Summary
ScRhB4
ML-estimated room-temperature resistivity: 9.3 μΩ cm